| compound | symmetry | theory | quasi-static Q_LSPR (−ε_1/ε_2) at 633 nm |
|---|---|---|---|
| Mn₂ZnLa₅ | Pbam, #55 | ML-DFT-r2SCAN | 0.43 |
| Pt₄Ni₁₃Cu₄Fe₃ | I4/mmm, #139 | ML-DFT-r2SCAN | 0.52 |
| HfMnZn17 | R3m | ML-DFT-r2SCAN | 0.04 |
| CaScSiSnBi2 | Cm | ML-r2SCAN+rVV10 | 0.08 |
| AlVMg₁₄ | Amm2, #38 | ML-DFT-r2SCAN | 1.57 |
| Sr2Pt4Al3 | Cmce | ML-DFT-r2SCAN | 0.45 |
| Zn₅MgSc₄ | P4/mmm, #123 | ML-DFT-r2SCAN | 0.11 |
| Ni₂AgFe₉ | P4/mmm, #123 | ML-DFT-r2SCAN | 0.32 |
| MgSr₃ | Cmcm, #63 | ML-DFT-r2SCAN | 1.50 |
| Sn₃NiFe₈Mg₄ | R3̄m, #166 | ML-DFT-r2SCAN | 0.18 |
| VY6Co | Amm2 | ML-DFT-r2SCAN | 0.08 |
| Ru₇Ir₂V₇Mn₅Hf₇ | Im3̄, #204 | ML-DFT-r2SCAN | 0.00 |
| Ca8Al2Sn | Immm | ML-DFT-r2SCAN | 0.17 |
| Rh3InY | Pm-3m | ML-DFT-r2SCAN | 0.14 |
| Ca3Ag2Sn4 | C2/m | ML-DFT-r2SCAN | 0.01 |
| ThMgCd4 | P6/mmm | ML-DFT-r2SCAN | 0.27 |